Estimated by a model fitted to DFT

## ordered Hf₀.₅Zr₀.₅O₂ (space group Pc), Zn substituting for Hf complexed with Al substituting for Hf, an ordered alloy
surrogate HSE06 results
remark: shallow levels aren't counted
ε(0/-) − E_v: 0.96 eV

## 4H-CSi, P substituting for Si complexed with K substituting for Si
surrogate HSE06 results
remark: shallow levels aren't counted
ε(2+/+) − E_v: 0.31 eV

## wurtzite GaN, Na at an interstitial site complexed with S substituting for N
ML-HSE06 results
E_b for neutral defects (energy cost of separating the pair): -0.42 eV

## monoclinic HfO2 (space group P21/c), C on Hf's site next to Ca on Hf's site
ML-HSE06 results
remark: shallow levels aren't counted
ε(+/0) − E_v: 0.64 eV

## diamond cubic Si (space group Fd-3m), Ag on Si's site next to N on Si's site
ML-predicted HSE06 results
remark: shallow levels aren't counted
ε(0/-) − E_v: 0.68 eV